Provenance: each value below was estimated by a machine-learned model emulating the named method, and none was calculated or measured. Some random noise has been added.

Turning to interstitial Al where HfGe (FeB type) meets Si(111) (remark: an idealized interface), the ML-r²SCAN segregation energy (negative when the best interface site is more stable than a site inside the semiconductor) amounts to -2.2 eV.
System: a sodium–sulfur defect pair (Na_i–S_Se) in zincblende zinc(II) selenide (F-43m); functional: ML-HSE06; binding energy E_b for neutral defects (positive if bound): 0.63 eV.
Within the ML-HSE06 approximation, the overall binding energy for the ZnP3V cluster in Ge (germanium) (remark: all defects neutral) takes the value 5.76 eV.
The ML-r²SCAN value of the segregation energy (negative when the best interface site is more stable than a site inside the semiconductor) for an extra N atom between lattice sites at the interface of Si(001) with an overlayer of Ta2B (relaxed from COD 1511330) (remark: an idealized interface) is about -1.64 eV.
System: Mg(0001) bonded to MoB2(10-14) with 5.1e14 atoms/cm² of S in between (remark: not checked against measurements); functional: ML-r²SCAN; relaxed separation work (lower of the values for leaving the impurity on the film or on the substrate): about 0.9 J/m^2.
The ML-r²SCAN prediction for the segregation energy (best interface site versus semiconductor bulk, negative values favour pile-up) of Hf5Ge3 on SiGe(110) with the Mg_Si substitutional defect at the interface (remark: an idealized interface) is about -2.2 eV.
Property: dopant segregation energy (positive if the dopant prefers the semiconductor interior to every interface site); system: an interface between Ag3Sn and Si(001) containing P on the Si sublattice (remark: an idealized interface); ML-r²SCAN value: about -0.40 eV.
The predicted segregation energy (energy change on moving the dopant from inside the semiconductor to its most stable interface site) for one Ge atom in place of a host Si atom at the boundary between Si(001) and a film of TiIr3 (remark: an idealized interface), using ML-r²SCAN, is 0.52 eV.
For reference, the ML-r²SCAN relaxed separation work for Ir(111)/KCl(001) with C at a dose of 4.1e14 cm^-2 between film and substrate (remark: not checked against measurements) is about 0.3 J/m^2.
Turning to W incorporated on the La sublattice adjacent to a Li interstitial defect ($\mathrm{W_{La}}$–$\mathrm{Li_{i}}$) in rhombohedral lanthanum aluminium oxide (R$\bar{3}$c), the ML-HSE06 binding energy E$_b$ for neutral pair from neutral constituents (isolated defects minus complex) amounts to 2.83 eV.
As for the NbCrN (relaxed from COD 1528599)/Si(001) heterointerface hosting the C-on-Si substitution (remark: an idealized interface), the interface segregation energy (lowest-energy interface site minus semiconductor bulk site) with ML-r²SCAN comes out at about -0.37 eV.
Estimated segregation energy (minimum dopant energy over interface sites minus its energy within the semiconductor) for a single Hf interstitial at an interface site in the La/Si(001) stack (remark: an idealized interface) (ML-r²SCAN): about -1.6 eV.
If you need the interfacial dopant segregation energy for a single Cu interstitial in the interfacial region of a-Al0.6Ti0.4O1.7/Si(001) (remark: an idealized interface; a learned potential made the glass), ML-r²SCAN gives about -0.5 eV.
System: an extra Hf atom between lattice sites at the plane of contact between BaSi and Ge(111) (remark: an idealized interface); functional: ML-r²SCAN; segregation energy: -2.9 eV.
With ML-r²SCAN+rVV10, the work of adhesion (energy per area to part the interface into relaxed surfaces, leaving the impurity where the energy is lower) for Ir(111) on tetragonal zirconia-type HfO2(101) with an amount of B equivalent to 0.71 ML trapped beneath the film (remark: this method failed a lab check: a work of adhesion's change between two substrates) is 3.0 J/m^2.
This section concerns interstitial Al next to interstitial Na in β-Ga2O3 (C2/m), whose association energy (> 0 is attractive) for neutral defects in ML-HSE06 is about 0.4 eV.
Using ML-r²SCAN, we find that the minimum segregation energy (interface minus semiconductor interior, at the most favourable site) for the Na_i defect at the SiGe(110) face beneath a layer of Nb3Au2 (remark: an idealized interface) is -1.6 eV.
